Machine-learning estimates, not calculations

Crystal, Method, Remark, Ideal work of separation [J/m^2]
half-Heusler DyNiSb(110)/rhombohedral Ca2PI(10-14), ML-r2SCAN+rVV10, -, 0.84
P4/mmm CuAu(001) on Pmmn Cu3Sn(100), ML-r2SCAN+rVV10, -, 2.86
cubic YPd3(111)/antiperovskite Ti3AlN(100), ML-r2SCAN+rVV10, -, 3.08
Cd(0001)/Sr-terminated SrVO3(001) stack, ML-r2SCAN+rVV10, "this method has passed no lab check, and failed one on pairs that react", 0.69
Ir(111)/Sn-terminated Ti2SnC(0001) stack, ML-r2SCAN+rVV10, "this method has passed no lab check, and failed one on pairs that react", 3.68
P63/mmc VP(10-10) on Pm-3m HfIr3(100), ML-r2SCAN+rVV10, -, 4.61
Pm-3n W(110) on Pnma Co2Si(100), ML-r2SCAN+rVV10, -, 5.82
rhombohedral SrCN2(01-12)/tetragonal Sr2TiO4(001), ML-r2SCAN+rVV10, -, 0.59
tetragonal MoSi2(101)/orthorhombic CaSO4(001), ML-r2SCAN+rVV10, this method failed a lab check: work of separation, 0.45
tetragonal Hf2Ge(112)/tetragonal BaTe3(101), ML-r2SCAN+rVV10, this method failed a lab check: work of separation, 2.17
perovskite Ti3AlC(100)/orthorhombic YGe3(010), ML-r2SCAN+rVV10, -, 2.87
orthorhombic V2B3(010)/α-V3S(100), ML-r2SCAN+rVV10, -, 4.48